ML estimates for materials that may not exist.

We ran ML-r2SCAN with HSE06 band edges on Zr on the Y site (Zr(Y)) in YOF [R-3m, #166] (remark: further charges may be stable) and found that its charge-state transition level (0/+) referenced to the VBM is 5.52 eV.

We ran ML-r2SCAN+rVV10 on KTlF4 [I4mm, #107] and found that its formation energy is -2.43 eV atom⁻¹.

When CaGd15Ti15SiO48 [P1, #1] is calculated with ML-HSE06, the predicted band gap Eg is 1.92 eV.

When Rb9Tl2Zn4I4Br15 [P21, #4] is calculated with ML-r2SCAN+rVV10, the electron effective mass is 0.94 m_e.

When a Ti3Al gate on a-Al2O3 is calculated with ML-r²SCAN (remark: a learned potential made the glass; this method failed a lab check), the gate electrode EWF is 3.74 eV.

We ran ML-r²SCAN on ZrNiRhGa [F-43m, #216] and found that its shear modulus μ is 40.3 GPa.

We ran ML-r2SCAN with HSE06 band edges on Al on the Zn site (Al(Zn)) in ZnO [P63mc, #186] (remark: further charges may be stable) and found that its charge-state transition level (0/+) referenced to the VBM is 2.45 eV.

When a-Ag41In21Te12Se26 (at.%) is calculated with ML-r2SCAN with HSE06's shift (remark: a learned potential made the glass; this method failed a lab check), the predicted Tauc gap is 0.93 eV.